P-3m1 Ba3MgNb2O9(11-20) on P-3m1 Ba5Ta4O15(0001); ML-r2SCAN+rVV10; shortest distance across: 2.29 Å
PbI2(0001) [4H polytype]/BaSnF6(01-12) interface; ML-r2SCAN+rVV10; shortest distance across: 3.17 Å
NiSi2(111)/MgWO4(010) interface; ML-r2SCAN+rVV10; shortest distance across: 1.81 Å
Fm-3m RbBr(100) on P-31m CdAs2O6(10-10); ML-r2SCAN+rVV10; shortest distance across: 2.61 Å